Every entry in this file is a machine-learned estimate of what the listed functional would return, not a calculated or measured result. Some random noise has been added.

ML-predicted HSE06 | monolayer molybdenum diselenide with a single oxygen adatom sitting right next to an adsorbed titanium atom | binding energy (neutral pair relative to its separate neutral parts, positive if bound) | 4.20 eV
For a single zinc adatom and the Sb_S substitutional defect in adjacent positions in the monolayer tungsten disulfide lattice (remark: all defects neutral), ML-predicted HSE06 gives the defect-defect binding energy as about 1.8 eV.
According to ML-predicted HSE06, the binding energy (positive if they attract) (between neutral defects) for a hydrogen-for-antimony substitution next to a rhenium-for-gallium substitution (HSb–ReGa) in zinc blende GaSb (No. 216) equals 1.7 eV.
The ML-predicted HSE06 binding energy E$_b$ for neutral pair from neutral constituents (positive if bound) for the Cu–vacancy complex (Cu$_{\mathrm{Sc}}$–V$_{\mathrm{Sc}}$) in cubic scandium oxide is 0.3 eV.
The pairing energy (energy released on pairing) for neutral pair from neutral constituents for Bi_W-C_S in tungstenite (tungsten disulfide) (P6_3/mmc), according to ML-predicted HSE06, is about 0.0 eV.
System: the V_In-Bi_Ga associate in CuAu-I ordered InGaAs2 (P-4m2, chemically ordered alloy); functional: ML-predicted HSE06; pair binding energy (neutral defects, energy released on pairing): about 1.5 eV.
For a defect pair of a substitutional cobalt impurity at the zinc site and an interstitial chromium atom (Co_Zn–Cr_i) in zinc-blende ZnS, ML-predicted HSE06 gives the pair binding energy (energy cost of separating the pair) for neutral pair from neutral constituents as 2.6 eV.
ML-predicted HSE06 E_bind (isolated defects minus complex) for neutral pair from neutral constituents for a vacancy of Zn next to Zr on Zn's site in wurtzite ZnO (P63mc): 4.2 eV.
If ML-predicted HSE06 is used for the Sr–Se complex (Sr(B)–Se(As)) in cubic boron arsenide (F4̄3m, no. 216), the resulting complex binding energy for neutral defects (positive means attraction) is 2.59 eV.
The ML-predicted HSE06 prediction for the pairing energy (neutral pair from neutral constituents, isolated defects minus complex) of the molybdenum-barium pair (MoGa–BaGa) in CuAu-I ordered InGaAs2 (No. 115, an ordered alloy) is about 0.6 eV.
In ML-predicted HSE06, the association energy for neutral defects (energy cost of separating the pair) associated with copper on the zinc site complexed with an interstitial hafnium atom in cubic zinc telluride is about 2.72 eV.
Estimated association energy (energy cost of separating the pair) for neutral pair from neutral constituents for a Be-for-Ga substitution adjacent to a Li-for-Ga substitution (BeGa–LiGa) in CuAu-I ordered InGaAs₂ (P-4m2, chemically ordered alloy) (ML-predicted HSE06): about 0.3 eV.
At the ML-predicted HSE06 level, the pairing energy for neutral pair from neutral constituents (energy cost of separating the pair) for the H–Sb complex (H_O–Sb_O) in anatase (titanium(IV) oxide) is about -0.6 eV.
Density functional theory with ML-predicted HSE06 puts the E$_b$ for neutral defects (positive means attraction) for S-site N next to an interstitial Fe atom (N$_{\mathrm{S}}$–Fe$_{\mathrm{i}}$) in 2H-WS$_2$ (P6$_3$/mmc, No. 194) at 2.1 eV.
